Compound & Method & Remark & Result \\
\hline
Co in hcp Co at 850 K & ML-DFT-r2SCAN & - & grain-boundary segregation free energy ΔG_seg -0.1 eV \\
amorphous Ge35Si52S13 & ML-r²SCAN+rVV10 & a learned potential made the glass & ρ 3.7 g cm⁻³ \\